Approximate values from a learned model (not first-principles results)

When AuSe3Y [P21/m, #11] is calculated with ML-r2SCAN+rVV10, the effective mass of a hole (m*h) is 0.67 m₀. When Cs2Rb4Ti3F18 [P-3m1] is calculated with ML-r2SCAN meta-GGA, the effective mass of a hole (m*h) is 28.8 m₀. When H5K2Mn [P4/mmm, #123] is calculated with ML-r2SCAN meta-GGA, the effective mass of a hole (m*h) is 1.10 m₀. When YScH2Cl4 [P-6m2] is calculated with ML-r2SCAN+rVV10, the effective mass of a hole (m*h) is 1.84 m₀. We ran ML-r2SCAN meta-GGA on Al2B8Ba4Br3NaO18 [C2/c, #15] and found that its effective mass of a hole (m*h) is 4.9 m₀. When AsMg2O7V [P1, #1] is calculated with ML-r2SCAN meta-GGA, the effective mass of a hole (m*h) is 6.7 m₀. We ran ML-r2SCAN+U+rVV10 on Cl5Cs2Lu [P4/mmm, #123] and found that its effective mass of a hole (m*h) is 2.39 m₀. When Al5In10Te9P9 [R-3c] (carriers: holes) is calculated with ML-HSE06 with spin-orbit coupling where it matters, averaged at 300 K, over all directions, the average effective mass of holes with the HSE06 hybrid functional is 0.88 m₀.